Q: What does ML-DFT (r2SCAN) give for Mn2V2Zn4InRh10 in F-43m?
A: The shear-wave speed cs is 2.9 km/s.

Q: What does ML-DFT (r2SCAN) give for ZrAu2Ga in Cmcm?
A: The shear-wave speed cs is 1.9 km/s.

Q: What does ML-DFT (r2SCAN) give for Zn3Si3Hg6S4O8 in P2/c?
A: The shear-wave speed cs is 1.7 km/s.

Q: What does ML-DFT (r2SCAN) give for Sr4PdAu3 in Pmm2?
A: The shear-wave speed cs is 1.6 km/s.

Q: What does ML-DFT (r2SCAN) give for HfTiFe6 in P4/mmm?
A: The shear-wave speed cs is 2.6 km/s.

Task: estimate the ML-DFT (r2SCAN) result for Sc3Fe3PbO9 in R-3.
Answer: shear-wave speed cs 3.1 km/s

Q: What does ML-DFT (r2SCAN) give for BaSrB12 in Fm-3m?
A: The shear-wave speed cs is 5.8 km/s.

Q: What does ML-DFT (r2SCAN) give for Sc3PtSb3 in C2/m?
A: The shear-wave speed cs is 2.2 km/s.

Q: What does ML-DFT (r2SCAN) give for Th3Al2Si9Ni3 in Pm?
A: The shear-wave speed cs is 3.2 km/s.

Q: What does ML-DFT (r2SCAN) give for KCa2Fe4As4Cl2 in I4/mmm?
A: The shear-wave speed cs is 2.4 km/s.

Q: What does ML-DFT (r2SCAN) give for LaYZn2Pd6Au4 in C2/m?
A: The shear-wave speed cs is 1.8 km/s.

Q: What does ML-DFT (r2SCAN) give for Ba3Sc3Al3CuHg3 in I4mm?
A: The shear-wave speed cs is 1.8 km/s.

Task: estimate the ML-DFT (r2SCAN) result for Li18La3AlAg6Sn6 in C2/c.
Answer: shear-wave speed cs 2.4 km/s

Q: What does ML-DFT (r2SCAN) give for Ca3NiAu5 in P-62m?
A: The shear-wave speed cs is 1.6 km/s.

Task: estimate the ML-DFT (r2SCAN) result for La4PtZn in P4/mmm.
Answer: shear-wave speed cs 1.6 km/s

Q: What does ML-r2SCAN+U give for Sr4MnWO8 in Cmmm?
A: The shear-wave speed cs is 3.2 km/s.

Task: estimate the ML-DFT (r2SCAN) result for Sn2Ir3Se10 in P21/c.
Answer: shear-wave speed cs 2.2 km/s

Task: estimate the ML-DFT (r2SCAN) result for ReSi2Ge2Os3 in R32.
Answer: shear-wave speed cs 2.8 km/s

Q: What does ML-DFT (r2SCAN) give for CaYZnIn in F-43m?
A: The shear-wave speed cs is 2.5 km/s.

Q: What does ML-DFT (r2SCAN) give for Ca2Zn3La in Cm?
A: The shear-wave speed cs is 2.0 km/s.

Task: estimate the ML-DFT (r2SCAN) result for La3S3B7 in R-3m.
Answer: shear-wave speed cs 3.7 km/s

Task: estimate the ML-DFT (r2SCAN) result for Mg3TaRh4 in R-3m.
Answer: shear-wave speed cs 3.0 km/s

Q: What does ML-r2SCAN+rVV10 give for Ca4YTe5 in I4/m?
A: The shear-wave speed cs is 2.5 km/s.

Q: What does ML-DFT (r2SCAN) give for TiVAu in P4/nmm?
A: The shear-wave speed cs is 2.3 km/s.

Task: estimate the ML-DFT (r2SCAN) result for CeGd2N3 in Immm.
Answer: shear-wave speed cs 3.3 km/s

Q: What does ML-DFT (r2SCAN) give for LaSeAg2 in R3?
A: The shear-wave speed cs is 1.6 km/s.

Task: estimate the ML-DFT (r2SCAN) result for Ca8Y7NbGe16 in I41/amd.
Answer: shear-wave speed cs 3.0 km/s

Q: What does ML-r2SCAN+U give for CoMnB2O5 in P21/m?
A: The shear-wave speed cs is 3.6 km/s.

Task: estimate the ML-DFT (r2SCAN) result for Ba15Ga3HgP15Pb4 in Cmmm.
Answer: shear-wave speed cs 2.1 km/s

Task: estimate the ML-DFT (r2SCAN) result for Pt2PdZn in Cmmm.
Answer: shear-wave speed cs 2.1 km/s

Task: estimate the ML-DFT (r2SCAN) result for NdVGe3 in P63/mmc.
Answer: shear-wave speed cs 3.1 km/s

Q: What does ML-DFT (r2SCAN) give for Ca3Ag2In3 in C2/m?
A: The shear-wave speed cs is 1.9 km/s.